Estimates for ideal, clean interfaces

[ML-r²SCAN+rVV10] tetragonal TeO2(101) grown on rhombohedral RbNdSe2(10-14): work of separation = 0.73 J/m²
[ML-r²SCAN+rVV10] Pnma TiSi(001) on P-3m1 MgI2(0001) (remark: this method failed a lab check: work of separation): work of separation = 0.38 J/m²